Properties predicted by machine learning:

Cu₂MgMnSi (space group #44) | ML-r2SCAN | C13 71 GPa
AgAl₂Au₂Sc (space group #164) | ML-r2SCAN | cohesive energy with SOC 4.09 eV atom⁻¹